Q: What does ML-r²SCAN+U and HSE06 give for Ca1 Ge1 O3 S1 Zn1 in P4<sub>1</sub>22?
A: The size of hydrostatic d is 0.1 pC/N.